## Ba2CdSnV2F14 (space group C2/c)
ML-r2SCAN+U results
largest atomic magnetic moment: 1.94 Bohr magnetons

## CaGeN (space group C2/m, No. 12)
ML-r2SCAN+rVV10 results
wavelength of the dip in R(λ): 492 nm

## GaB3P4 (space group P-43m)
ML-DFT-r2SCAN results
phonon cut-off frequency ν_max: 759 cm-1

## RaGa4O7 (space group P63/m, No. 176)
ML-DFT-HSE06 results
predicted direct gap Eg,dir with spin-orbit coupling included: 4.70 eV

## Ga(OH)3 (space group P63/m)
ML-DFT-r2SCAN results
elastic modulus: 75 GPa

## SrAgGe2 (space group Cmcm, No. 63)
ML-DFT-r2SCAN results
cohesive energy per atom: 3.49 eV/atom

## Sr4PtI4 (space group C2/m, No. 12)
ML-r2SCAN+rVV10 results
volume per atom: 39.8 Å³/atom

## Fe7GaO12 (space group R-3, No. 148)
ML-DFT-HSE06 results
predicted minimum direct band gap: 3.44 eV

## LaY2O6 (space group P4132)
ML-DFT-r2SCAN results
Debye temperature ΘD based on the mean phonon frequency ⟨ω⟩: 568 K

## Ag2AuGa3Al4 (space group P3m1, No. 156)
ML-DFT-r2SCAN results
Poisson ratio: 0.370

## Ba2Rh3PdMg4 (space group P-4m2, No. 115)
ML-DFT-r2SCAN results
interband ε2 at 2 eV: 16.4

## Sm3FeGaS7 (space group P63, No. 173)
ML-r2SCAN and HSE06 results
13 component of the elastic stiffness tensor in Voigt notation: 50 GPa